A fitted model's guesses.

compound  space group  system  method  remark  result
C36H26Se4  P-1  -  ML-r²SCAN+SOC  -  r2SCAN band gap with spin-orbit coupling 1.3 eV
NaPS  P2_1/c  P-site vacancy  ML-DD-RSH-CAM  further charges may be stable  trap depth E_c − E_t (1-/0) 1.4 eV
CoPa2ZrO6  C2/m  -  ML-r²SCAN+U  -  absolute spin polarisation at the Fermi level 67 %
Au(111) bonded to TaB(101) (CrB structure)  -  -  ML-r²SCAN+rVV10  this method failed a lab check  work of adhesion (limited to the metal's work of cohesion) 2.4 J m⁻²